Estimates, from a fitted model

For each compound: ML-estimated band gap E_g [eV]; ML-estimated bulk modulus [GPa]; ML-estimated Young's modulus [GPa]; ML-estimated θ_D [K]; ML-estimated total thermal conductivity [W/(cm K)]
Ge₀.₉₈Sn₀.₀₂S: 1.57 36.2 50 268 0.0169
NdSe₂: 1.00 74 90 251 0.0315
Ti0.25Hf0.75S2: 1.21 40.1 64 249 0.0366
Zn₀.₆₆Ca₀.₃₄O: 3.92 108 100 398 0.064
CuTa0.98Hf0.02N2: 1.61 194 180 359 0.082
EuScAgS₃: 1.78 64 80 270 0.0110
Cs₃La₀.₄Tl₁.₆Cl₉: 3.23 12.2 15 126 0.0052
Rb₂Al₄GeO₉: 6.01 68 100 447 0.0238
orthorhombic KBaAsS₄ [No. 62]: 2.90 21.8 26 199 0.0110
tetragonal CuInSe₁.₉Te₀.₁ [No. 122]: 0.97 55 58 223 0.0367
Ir₀.₉₉Rh₀.₀₁As₃: 0.63 154 220 351 0.196
Ga₄Bi₂S₉: 1.82 32.8 54 241 0.0140
Cs₄HgSb₂Cl₁₂: 2.82 17.4 21 150 0.00353
orthorhombic NdInS₃ [No. 62]: 1.65 77 79 280 0.0115
RbEuCl₃: 3.05 22.7 27 181 0.0108
PtIn₄.₉Al₀.₁Se₈: 1.36 35.2 44 187 0.0124